Crystal	Method	Remark	Ideal work of separation [J/m2]
Sb(0001)/diamond-type C(001) interface	ML-r2SCAN+rVV10	this method failed a lab check	1.39